Estimated by a model fitted to DFT

- β-Ga2O3, one Si atom in place of a host Ga atom paired with Hf occupying one Ga site at nearest-neighbour distance: surrogate HSE06 binding energy (positive if they attract) (between neutral defects) -0.28 eV
- rhombohedral LaAlO3, Nb on Al's site next to P on O's site: ML-predicted HSE06 binding energy (positive if they attract) (Nb_Al(0) + P_O(-1) → Nb_Al–P_O(-1)) 0.5 eV
- α-quartz GeO2 [P3121], In_Ge-N_O pair: surrogate HSE06 binding energy with pair and constituents neutral 1.49 eV
- zinc-blende InP, substitutional Be on the In site adjacent to one Ba atom in place of a host In atom: surrogate HSE06 binding energy (positive if they attract) (Ba_In(+1) + Be_In(-1) → Ba_In–Be_In(0)) 0.9 eV
- wurtzite GaN [P63mc], carbon replacing a nitrogen atom next to fluorine on the nitrogen site: ML-predicted HSE06 binding energy, neutral complex from neutral partners 2.5 eV
- germanium, Sb on Ge's site next to interstitial N: estimated HSE06 binding energy (positive if they attract) (between neutral defects) 0.77 eV
- α-quartz SiO2 [P3221], complex of one Be atom in place of a host Si atom and the Mg_Si substitutional defect at nearest-neighbour separation: ML-predicted HSE06 binding energy of the complex formed via Be_Si(-1) + Mg_Si(-1) → Be_Si–Mg_Si(-2) 0.88 eV
- InGaZnO4 [P2/m], Al on In's site next to Si on In's site, an ordered alloy: ML-estimated HSE06 binding energy of the neutral pair 0.1 eV